Estimated by a model fitted to DFT

According to ML-predicted HSE06, a Cu atom occupying a Zn site paired with a vacant Zn site in zinc-blende ZnS has a binding energy for E_F pinned at the valence band's top of 0.46 eV.
At the ML-HSE06 level, Se on As's site next to Zn on Ga's site in CuAu-I ordered InGaAs2 (an ordered alloy) shows a pair binding energy for a Fermi level at the conduction band's bottom of 0.48 eV.
According to ML-HSE06, a C atom occupying a P site next to O in place of one P atom in zinc-blende GaP (F-43m) has a complex binding energy for total charge 0 of 0.5 eV.
According to estimated HSE06, the sulfur vacancy beside an Y_Mo substitution in molybdenite (MoS2) (P63/mmc) (remark: shallow levels aren't counted) has a 0/-1 level relative to the VBM of 0.08 eV.
At the estimated HSE06 level, Ag on Si's site next to interstitial F in silicon shows a complex binding energy for total charge -1 of 1.09 eV.
According to estimated HSE06, the 1NN complex of Sn at a site normally held by Hf with B substituting for Hf in monoclinic HfO2 has an equilibrium binding energy at the conduction band's bottom of -0.15 eV.
At the ML-predicted r2SCAN level, the +1 state of Fe atom at an interstitial site in WSe2 (P63/mmc) (bulk 2H) shows a migration barrier of 0.86 eV.
According to ML-estimated HSE06, an extra B atom between lattice sites paired with substitutional Sn on the B site at nearest-neighbour distance in h-BN has a defect-pair binding energy for Sn_B(+1) + B_i(+2) → Sn_B–B_i(+3) of -1 eV.